Predictions of a model fitted to DFT for known or invented materials:

Calculations on tetragonal MgPt4Zn2Sn (No. 123) with ML-r2SCAN yield a width of hyperbolic range of 0.000 eV.

Calculations on hexagonal PrPdZn (No. 189) with ML-r2SCAN yield a width of hyperbolic range of 0.000 eV.

Calculations on orthorhombic ScAgSi (No. 62) with ML-r2SCAN yield a width of hyperbolic range of 0.000 eV.

With ML-r2SCAN, we obtain for tetragonal Fe2PdAl2 (No. 127) a width of hyperbolic range of 0.000 eV.

Calculations on monoclinic Ba2MgPd4Sn3 (No. 8) with ML-r2SCAN yield a width of hyperbolic range of 0.000 eV.

With ML-r2SCAN, we obtain for Sc2V6SnMoPt (P-1) a width of hyperbolic range of 0.000 eV.

With ML-r2SCAN, we obtain for tetragonal Ge3Hf (No. 139) a width of hyperbolic range of 0.000 eV.

With ML-r2SCAN, we obtain for hexagonal Y5Lu4GaSiNi13 (No. 187) a width of hyperbolic range of 0.000 eV.

With ML-r2SCAN, we obtain for tetragonal Mg4Be5Al5ZnAu (No. 139) a width of hyperbolic range of 0.000 eV.

Calculations on hexagonal HoAgPb (No. 186) with ML-r2SCAN yield a width of hyperbolic range of 0.001 eV.

Calculations on tetragonal ordered Ta0.8Nb0.2Ru (No. 123) with ML-r2SCAN yield a width of hyperbolic range of 0.000 eV.

With ML-r2SCAN, we obtain for TaNb2W2Mo4 (C2/m) a width of hyperbolic range of 0.000 eV.

Calculations on monoclinic La4Hf2Nb6ZnPd3 (No. 14) with ML-r2SCAN yield a width of hyperbolic range of 0.000 eV.

Calculations on orthorhombic NbFeRuAu (No. 47) with ML-r2SCAN yield a width of hyperbolic range of 0.000 eV.

With ML-r2SCAN, we obtain for rhombohedral YCu8Rh3 (No. 160) a width of hyperbolic range of 0.000 eV.

With ML-r2SCAN, we obtain for MgCu8As3 (P3m1) a width of hyperbolic range of 0.000 eV.

Calculations on monoclinic Dy9Si2Ag12Sn4 (No. 12) with ML-r2SCAN yield a width of hyperbolic range of 0.000 eV.

Calculations on rhombohedral Y8Zr7Al6Co3Rh2 (No. 160) with ML-r2SCAN yield a width of hyperbolic range of 0.000 eV.

With ML-r2SCAN, we obtain for tetragonal TaCoNi2 (No. 123) a width of hyperbolic range of 0.000 eV.

Calculations on orthorhombic NbRh4Ti3 (No. 51) with ML-r2SCAN yield a width of hyperbolic range of 0.000 eV.

With ML-r2SCAN, we obtain for monoclinic SrRhPtGe2 (No. 15) a width of hyperbolic range of 0.000 eV.

With ML-r2SCAN+rVV10, we obtain for Te2AgTi2 (P-62m) a width of hyperbolic range of 0.000 eV.

Calculations on tetragonal Sc17Si3Se3S7O4 (No. 115) with ML-r2SCAN yield a width of hyperbolic range of 0.000 eV.

With ML-r2SCAN, we obtain for CaCu2Rh6N4 (Pca21) a width of hyperbolic range of 0.000 eV.